Crystal, Symmetry, Case, Method, Remark, Result
β-Al0.5In0.25Ga1.25O3/β-Al1.5Ga0.5O3 on β-Ga2O3(−201), -, -, an ML model of a dielectric-dependent hybrid+SOC, this method failed a lab check, VBO (β-Al0.5In0.25Ga1.25O3 − β-Al1.5Ga0.5O3) 0.5 eV
amorphous Ge17Te71Se12, -, -, ML-r2SCAN+rVV10, a learned potential made the glass, Young's modulus 18 GPa
monolayer GaTe on NbSe2, -, -, ML-r2SCAN+rVV10, -, unrelaxed work of separation W_sep 0.3 J m⁻²
GaN covered by amorphous Be0.8Ti0.2O1.2, -, -, ML-r2SCAN with hybrid band edges, a learned potential made the glass; this method failed a lab check, CBO (Be0.8Ti0.2O1.2 − GaN) 1.6 eV
(0001)-oriented rhombohedral Na4AlGaCoS6 surface, #146, -, ML-r2SCAN+rVV10, -, surface energy γ 0.5 J m⁻²
trigonal SrSnTeO6, #149, "dysprosium atom occupying a strontium lattice site, in the growth limit that most favours this defect", ML-r2SCAN with HSE06 band edges, further charges may be stable, defect formation energy E^f for a mid-gap Fermi level 0.3 eV
hexagonal NaTaO2, #187, -, ML-r2SCAN meta-GGA, -, mh 0.6 m₀
P2S3, P-1, -, ML-r2SCAN and r2SCAN+rVV10, -, low-frequency dielectric constant 6.3